Co1 Ir1 Pt6 (space group #12) was studied in ML-r2SCAN meta-GGA, where its formation energy equals -0.02 eV/atom. Te2 Zn1 (space group #205) was studied in ML-HSE06 hybrid DFT, where its electronic permittivity equals 13.0. Within ML-r2SCAN with HSE06 band edges, a Ni2In3/GaSb (100) Schottky junction (remark: this method failed a lab check) is found to have an electron barrier of 0.37 eV. Within ML-r2SCAN meta-GGA, a (10-10)-oriented Ca3 Ga2 Ge3 O14 Sn1 surface (space group #150) is found to have an ionization potential of 6.93 eV. the InAsSb (12.5% Sb)–GaPSb (62.5% Sb) heterointerface, pseudomorphic on In0.6875Ga0.3125As(001) was studied in ML-HSE06 with spin–orbit coupling (remark: this method failed a lab check), where its electron barrier from the first layer into the second equals 0.79 eV. Within ML-r2SCAN meta-GGA, LiSnGe3B3 (space group C2/m) (at 300 K) is found to have an isotopically pure lattice thermal conductivity of 6.2 W/(m K). a-CaO-La2O3-TiO2 (34.3 mol% TiO2 and 18.3 mol% La2O3, balance CaO) was studied in ML-r2SCAN with HSE06's shift (remark: a learned potential made the glass; this method failed a lab check), where its predicted Tauc gap equals 4.70 eV. O38 Sn12 Th1 Ti3 Zr9 (space group #2) was studied in ML-HSE06 hybrid DFT, where its formation energy equals -2.57 eV/atom. Within ML-r2SCAN meta-GGA, C18 Os8 Ta21 (space group #147) is found to have a shear modulus of 173 GPa. Within ML-r2SCAN on a learned potential's paths, iridium interstitial migration in Ir2 Ni2 Tm1 (space group #139) (path: the easiest) is found to have a migration barrier of 1.00 eV. Within ML-r2SCAN meta-GGA, Ag1 Ba1 I6 Y1 (space group #63) is found to have an electronic permittivity of 4.31. Within ML-r2SCAN+D4, Mg24Sn6Bi4Sb3 (space group Cm) is found to have a shear modulus of 21.5 GPa. Cu1 Se2 Y1 (space group #12) was studied in ML-r2SCAN+rVV10 (remark: without LO-TO splitting), where its highest zone-center phonon equals 223 cm-1. Within ML-r2SCAN+rVV10 with HSE06 band edges, a HfO2 (210) (Pca2_1)/AlAs (100) (F-43m) stack, coincidence cell 2 is found to have a valence offset (film less substrate) of -3.73 eV. A neutral vacant nitrogen site in Cr1 N33 O15 Zr31 (space group #1) (in the nitrogen-rich limit) was studied in ML-r2SCAN meta-GGA, where its formation energy equals 0.58 eV. Within ML-r2SCAN meta-GGA, crystalline Zr3AlC4 on amorphous HfO2 with 7 O/nm² between them (remark: a learned potential made the glass; this method failed a lab check) is found to have an effective work function of 3.95 eV. Within ML-HSE06 hybrid DFT, a (0 1 1)-oriented Be1 In2 O4 surface (space group #38) (from the bulk band edges) is found to have an ionization potential of 7.31 eV. Ba4Ta2O9 (0001) (P6_3/m) on CoPt (101) (P4/mmm) was studied in ML-r2SCAN+rVV10 (remark: this method failed a lab check), where its work of separation equals 0.50 J/m². Within ML-r2SCAN+rVV10, Ac1 Li1 S2 (space group #166) is found to have a bulk modulus of 45.1 GPa. Within ML-HSE06 hybrid DFT, a-Si0.5Al0.33Y0.17OxNy (N/(N+O) = 0.36) (remark: a learned potential made the glass) is found to have a predicted gap with tail states of 4.41 eV. Within ML-r2SCAN meta-GGA, Ba1 Mg2 Zn1 (space group #63) is found to have a resistivity at 300 K of 42.1 μΩ cm. Within ML-r2SCAN meta-GGA, InLu on amorphous Al2O3 (remark: a learned potential made the glass) is found to have a unrelaxed work of separation of 2.49 J/m². an amorphous SiO2–HfO2 dielectric stack incorporating a layer of Li–Ce–O with cation fractions of 75% Li and 25% Ce was studied in ML-r2SCAN meta-GGA (remark: a learned potential made the glass; this method failed a lab check; the HfO2 is largely crystalline), where its threshold shift equals -0.840 V. amorphous S90N10 oxide was studied in ML-r2SCAN+rVV10 (remark: a learned potential made the glass), where its density equals 2.94 g/cm³.